Q: What does ML-HSE06 + SOC give for InSb0.0625As0.9375/GaSb0.4375As0.5625 on a (001) GaSb substrate (remark: this method failed a lab check)?
A: The band offset CBM(GaAs0.5625Sb0.4375) − CBM(InAs0.9375Sb0.0625) is 0.39 eV.

Task: estimate the ML-r2SCAN+rVV10 result for NdCd(110) grown on silicon(110) (remark: this method failed a lab check).
Answer: work of separation W_sep 2.56 J/m^2

Task: estimate the ML-r2SCAN result for titanium aluminide on a gallium phosphide (100) substrate.
Answer: interface energy E_int 0.09 J/m^2

Task: estimate the ML-r2SCAN+rVV10 result for Au(001) on LiF(001) (rock salt structure) (remark: this method failed a lab check).
Answer: work of separation W_sep 0.40 J/m^2